Rough figures, taken from calculations and perturbed at random.

If you need the E(Si site, interior of Si) − E(main interface site) for the GaP/Si(001) heterojunction with In replacing an interfacial Si atom (impurity sheet density 1.69×10¹⁴ cm⁻²), approximate DFT-r2SCAN gives 0.85 eV.
In approximate DFT-r2SCAN, the E_rel (In site, In0.25Ga0.75N interior, main interface site = 0) associated with substitutional Sc on the Ga or In site at the In0.25Ga0.75N/GaN(0001) heterointerface (impurity sheet density 2.85×10¹⁴ cm⁻²) (remark: a nearly equal site gives another shift) is about 0.02 eV.
In the approximate DFT-r2SCAN description of the Si/Si0.75Ge0.25(001) heterojunction with Li incorporated interstitially at the interface (impurity sheet density 1.66×10¹⁴ cm⁻²) (remark: the alloy is an ordered stand-in), the ΔE (interface interstitial minus main interface site) is about 0.00 eV.
The energy for Ge-site substitution in the sixth atomic plane of Ge with respect to the main interfacial site that approximate DFT-r2SCAN assigns to S in place of Ge or Si at the interface of Si0.5Ge0.5 on Ge(001) (1.55×10¹⁴ per cm²) (remark: the alloy is an ordered stand-in) is 0.3 eV.
The approximate DFT-r2SCAN result for the E(Ge site, interior of Ge) − E(main interface site) of selenium substituted for germanium or silicon at the interface of Ge grown on Si(111) (impurity sheet density 1.95×10¹⁴ cm⁻²) is about 0.15 eV.
In approximate DFT-HSE06, the E_rel (N site, GaN interior, main interface site = 0) associated with the AlN/GaN(0001) heterostructure with an interfacial N atom replaced by Sb (impurity sheet density 2.85×10¹⁴ cm⁻²) is about -0.10 eV.
When In_Ge or In_Si at the Si0.75Ge0.25/Si(001) interface (impurity sheet density 1.69×10¹⁴ cm⁻²) (remark: the alloy is an ordered stand-in) is treated with approximate DFT-r2SCAN, the energy at the Ge site in the second atomic layer of Si0.75Ge0.25 relative to the main interface site is about 0.09 eV.
The table lists the approximate DFT-r2SCAN E(Ga site, 1st atomic layer of GaN) − E(main interface site) for substitutional Sn on the Al or Ga site at the AlN/GaN(0001) heterointerface (impurity sheet density 2.85×10¹⁴ cm⁻²) as about 0.1 eV.
In the approximate DFT-HSE06 description of an interstitial hydrogen atom at the interface of Al0.25Ga0.75N grown on (0001)-oriented GaN (impurity sheet density 2.85×10¹⁴ cm⁻²), the ΔE (main interface site → interstitial site in bulk GaN) is 0.0 eV.
If approximate DFT-r2SCAN is used for substitutional Zn on the Al or Ga site at the Al0.25Ga0.75N/GaN(0001) heterointerface (impurity sheet density 2.85×10¹⁴ cm⁻²), the resulting energy at the Al site in the second atomic layer of Al0.25Ga0.75N relative to the main interface site is about 0.02 eV.
